Surrogate-model predictions

α-Al2O3, first-neighbour pair formed by one Li atom in place of a host Al atom and Nb substituting for Al | ML-HSE06 | association energy for Li_Al(0) + Nb_Al(+2) → Li_Al–Nb_Al(+2): 0.65 eV
tetragonal SrTiO3, Sr vacancy directly beside Be occupying one Sr site | surrogate HSE06 | binding energy (attraction positive) for Be_Sr(+1) + v_Sr(0) → Be_Sr–v_Sr(+1): 0.38 eV
zinc-blende GaAs, nearest-neighbour configuration of P at a site normally held by As and Zr at a site normally held by Ga | surrogate HSE06 | binding energy associated with P_As(0) + Zr_Ga(+1) → P_As–Zr_Ga(+1): 0.05 eV
diamond, As_C-O_i pair | ML-estimated HSE06 | complex binding energy, As_C(+1) + O_i(-2) → As_C–O_i(-1): 2.92 eV
zinc-blende SiGe, interstitial Li as a nearest neighbour of P at a site normally held by Si, an ordered alloy | ML-predicted HSE06 | complex binding energy, P_Si(+1) + Li_i(+1) + 2 e⁻ → P_Si–Li_i(0): 0.15 eV
monoclinic HfO2 (P21/c), Ba at a Hf site next to an extra, interstitial O atom | surrogate HSE06 | binding energy in the neutral charge state: 1.6 eV
rhombohedral perovskite LaAlO3, nearest-neighbor pair of substitutional Mn on the La sublattice and substitutional Mn on the Al sublattice | ML-predicted HSE06 | reaction energy gain for Mn_Al(0) + Mn_La(0) → Mn_Al–Mn_La(0): 0.66 eV
Hf0.5Zr0.5O2 in hafnia's polar orthorhombic form, with Hf and Zr in alternate (001) planes, first-neighbour pair formed by substitutional Ag on the Zr site and Be substituting for Hf | surrogate HSE06 | energy released by the reaction Ag_Zr(-1) + Be_Hf(-2) → Ag_Zr–Be_Hf(-3): 0.76 eV